Please note that all values here are machine-learned estimates of the indicated method's results, not actual calculations or measurements. Some random noise has been added.

Method: ML-estimated HSE06; property: pair dissociation energy (energy needed to split the neutral pair into isolated neutral defects); structure: SnO2 containing an interstitial Ag atom and one Fe atom in an interstitial position as nearest neighbours; value: 0.42 eV.
Modelling the Ti interstitial and As occupying one O site side by side in α-Al2O3 (remark: all defects neutral) with ML-estimated HSE06, one finds that the binding energy is 5.8 eV.
Going by ML-estimated HSE06, the pair stabilization energy (energy saved by combining two neutral defects into a neutral complex) for a defect pair in monolayer WS2 with an added Sc atom on top of the layer next to Sb at a site normally held by S should be 1.70 eV.
In the ML-estimated HSE06 description of one vanadium atom in an interstitial position captured by a vacant S site in MoS2 (P63/mmc), the association energy (energy released on pairing, with all species neutral) is 1.83 eV.
Within ML-estimated HSE06, the complex binding energy (sum of the two neutral formation energies minus that of the neutral pair) for the nearest-neighbour configuration of substitutional Co on the W site and a single S vacancy in bulk 2H-WS2 comes to 2.3 eV.
We consider Si on the Ti sublattice directly beside Cr occupying one Ti site in rutile TiO2 (remark: all defects neutral), for which the ML-estimated HSE06 defect-defect binding energy is 0.7 eV.
With the ML-estimated HSE06 functional, the defect-pair binding energy (all species neutral, positive for attraction) for Li substituting for Zn directly beside the O interstitial in ZnS (F-43m) works out to 1.35 eV.
We consider an interstitial Au atom directly beside the Fe interstitial in crystalline InGaZnO4, with Ga and Zn ordered in rows (remark: all defects neutral), for which the ML-estimated HSE06 defect-defect binding energy is 1.0 eV.
In the ML-estimated HSE06 description of a defect pair in zinc-blende GaSb with the C interstitial next to one S atom in an interstitial position (remark: all defects neutral), the binding energy is 1.43 eV.
In ML-estimated HSE06, the defect-pair binding energy (all species neutral, positive for attraction) associated with Sn occupying one C site with Ba on a host lattice site as its nearest neighbour in diamond is about -0.7 eV.
We report the ML-estimated HSE06 association energy (energy released on pairing, with all species neutral) for the centre in SiC (F-43m) resulting from the capture of an extra Ru atom between lattice sites by the Si monovacancy as 9.1 eV.
The ML-estimated HSE06 result for the binding energy of a single Co atom replacing Al as a nearest neighbour of a single Bi atom replacing La in LaAlO3 (R-3c) (remark: all defects neutral) is 0.36 eV.
Using ML-estimated HSE06, we find that the defect binding energy (pair and separate parts all uncharged, positive means bound) for a pair of adjacent defects in rutile TiO2 comprising the Ti monovacancy and a single Na atom replacing Ti is 0.6 eV.
